Approximate values from a learned model.

We ran ML-HSE06 on a learned potential's paths on Bi vacancy migration in BiSc3Ti5O16 in C2/m (ion charge: 2, path: the easiest) and found that its migration barrier Em is 2.28 eV.
When a half-Heusler YNiSb(100)/fluorite-type RaF2(110) junction is calculated with ML-r2SCAN+rVV10 with HSE06 band edges, the hole barrier from YNiSb into RaF2 is 6.46 eV.
When a rhombohedral NiS(11-20)/cubic ZrN(100) junction is calculated with ML-r2SCAN+rVV10 (remark: this method failed a lab check), the work per unit area to separate the interface into two free surfaces is 2.27 J m-2.
We ran ML-r2SCAN with HSE06 band edges on a Li atom occupying a Mg lattice site (LiMg) in SrMg2N2 in P-3m1 (in the growth that favours it most) (remark: further charges may be stable) and found that its formation energy with the Fermi level at midgap is 0.51 eV.
When the (111) surface of Sr2LaNaF8 in I4/mmm is calculated with ML-r2SCAN meta-GGA, the γ_surf is 0.47 J m-2.
We ran ML-r2SCAN+rVV10 on KIrCl4 in C2/m and found that its mh* is 3.03 m₀.
We ran ML-r2SCAN+rVV10 on HfZrS6 in bilayer form (remark: this method failed a lab check) and found that its energy per unit area required to separate the layers is 0.325 J m-2.
When a Ba2La2O5(101) slab in Pnma is calculated with ML-r2SCAN+D4, the γ_surf is 0.74 J m-2.
We ran ML-r2SCAN meta-GGA on Mn6Ga2CTe in Fm-3m and found that its K0 is 83 GPa.
We ran ML-r2SCAN with HSE06 band edges on a Cd vacancy (VCd) in Cd2CoPaO6 in Fm-3m (in the growth that favours it most) (remark: further charges may be stable) and found that its formation energy with the Fermi level at midgap is 1.48 eV.
We ran ML-HSE06 + spin-orbit coupling on the interface of GaAs with In0.5Al0.4375Ga0.0625P grown on In0.498Ga0.502As(001) (remark: this method failed a lab check) and found that its electron barrier from GaAs into In0.5Al0.4375Ga0.0625P is 0.39 eV.
When BeZnSe2 in Pmc21 is calculated with ML-r2SCAN meta-GGA, the mh* is 0.66 m₀.
When MgPdBr6 in P-31c is calculated with ML-rev-vdW-DF2, the estimated energy gap is 0.88 eV.
When GaSb/GaAs on GaSb(001) is calculated with ML-HSE06 + spin-orbit coupling (remark: this method failed a lab check), the electron barrier from GaSb into GaAs is -0.71 eV.
When Sc3ZnGa5 in P-62m is calculated with ML-r2SCAN meta-GGA, the K0 is 91 GPa.
When MnPt12Cu3 in P4/mmm is calculated with ML-r2SCAN, quasi-harmonic to first order, the mean linear thermal expansion coefficient at room temperature from r2SCAN is 10.0 ppm/K.